Approximate values from a learned model for real and hypothetical materials (not first-principles results).

ML-r2SCAN+U run on CsZnNbAs6O18 (P1) finished: m_e* = 2.21 m_0